Neural-network predictions for real and hypothetical materials.

Pb3As4 (space group R-3m), (0001) surface; an ML model of the study of adsorption in HSE06+D4 (starting from r2SCAN+rVV10's structures); energy of adsorption of CO from the D4-corrected HSE06 hybrid functional -0.12 eV
GaCuGd (10-13) (space group P6<sub>3</sub>/mmc, No. 194); ML-r²SCAN; WF 3.33 eV
SrSi<sub>2</sub> (space group P6<sub>3</sub>/mmc, No. 194); ML-r²SCAN; intraband plasma frequency 4.37 eV
GaNaSi<sub>2</sub>O<sub>6</sub> (space group Pbcn, No. 60); ML-r²SCAN (remark: without LO-TO splitting); highest-frequency Γ mode without LO–TO splitting 1134 cm-1
Sr2Ga6Te4Pt3 (space group I4mm), Ga and Pt on each other's sites, charge: 0; ML-r²SCAN; antisite pair formation energy (nearby sites) 1.15 eV
MnYGe<sub>2</sub> (010) (space group Cmcm, No. 63); ML-r²SCAN; WF 4.79 eV
Ba2Sr4Zn9Ga9 (space group P3m1); ML-r²SCAN; estimated bandgap 0.00 eV
RhSr<sub>2</sub>O<sub>5</sub> (space group Pnma, No. 62); ML-HSE; estimated bandgap 1.55 eV
Bi<sub>8</sub>PbSi<sub>7</sub>O<sub>28</sub> (space group P2<sub>1</sub>, No. 4); ML-r²SCAN; compression modulus 66 GPa
Sc8Ru2Zn (space group Imm2); ML-r²SCAN; ΔE<sub>f</sub> -0.32 eV/atom
SrZr0.5Ti0.5O3/CaSnO3 on Sr0.5Ca0.5ZrO3(001); an ML model of a dielectric-dependent hybrid+SOC (remark: this method failed a lab check); E<sub>c</sub>(second layer) - E<sub>c</sub>(first layer) -0.56 eV
Re<sub>2</sub>RbO<sub>4</sub>F<sub>7</sub> (space group I222, No. 23); ML-r2SCAN+rVV10; hole effective mass m<sub>h</sub>* 22.9 m_0